Machine-learning estimates, not calculations

When the hexagonal molybdenum monocarbide (10-10)/tetragonal dinickel boride (101) interface is calculated with surrogate r2SCAN+rVV10, the work of interfacial separation is 4.54 J m-2.
When calcium(111)/B-terminated ditantalum boride (001) is calculated with surrogate r2SCAN+rVV10 (remark: this method has passed no lab check, and failed one on pairs that react), the work of separation (WoS) is 2.46 J m-2.
When titanium(0001)/beryllium oxide (10−10) is calculated with surrogate r2SCAN+rVV10 (remark: this method failed a lab check: a work of adhesion's change between two substrates), the work of separation (WoS) is 1.34 J m-2.
We ran surrogate r2SCAN+rVV10 on the hexagonal hafnium(0001)/bcc tantalum(100) interface and found that its work of interfacial separation is 4.04 J m-2.